ML estimates for real and hypothetical materials (not first-principles results).

Compound  Symmetry  Case  Theory  Remark  Trap level Et − Ev (+1/0) [eV]
monoclinic Bi10SbPO20  P21/c, no. 14  vacant Bi site (Va_{Bi})  ML-r²SCAN with HSE06 band edges  further charges may be stable  0.9
monoclinic SrTeO2  Pm, no. 6  H interstitial (H_{i})  ML-r²SCAN+rVV10 with HSE06 band edges  further charges may be stable  1.3